Machine-learning estimates, not calculations

formula	symmetry	system	functional	remark	result
wurtzite AlN	P63mc	Br substituting for N as a nearest neighbour of substitutional Fe on the Al site	ML-HSE06	shallow levels aren't counted	ε(+2/+1) above the valence band maximum 1.77 eV
fluorite CeO2	-	nearest-neighbour configuration of the H_i defect and a single Be atom replacing Ce	surrogate HSE06	shallow levels aren't counted	+1/-1 thermodynamic level (from VBM) 1.19 eV
MgO	Fm-3m	B_Mg-Mn_i complex	estimated HSE06	shallow levels aren't counted	+3/+2 thermodynamic level (from VBM) 2.25 eV
HfZrO4	Pc	one W atom in place of a host Hf atom and Br substituting for O on neighbouring sites, an ordered alloy	surrogate HSE06	shallow levels aren't counted	location of ε(+2/+1) above the valence band edge 3.24 eV
monoclinic HfO2	-	complex of a Sc_Hf substitution and Te replacing an O atom	surrogate HSE06	shallow levels aren't counted	+1/-1 level, VBM-referenced 2.36 eV
bixbyite In2O3	-	first-neighbour pair formed by an empty In lattice site and a single Zn atom replacing In	ML-estimated HSE06	shallow levels aren't counted	transition level for +2/+1 relative to the VBM 0.48 eV
hexagonal La2O3	-	Cd replacing a La atom paired with Hf at a La site	surrogate HSE06	shallow levels aren't counted	-3/-4 level relative to the VBM 5.16 eV
bixbyite Sc2O3	-	nearest-neighbour configuration of a vacancy left by a missing O atom and an interstitial Cr atom	surrogate HSE06	shallow levels aren't counted	ε(+1/0) above the valence band maximum 4.32 eV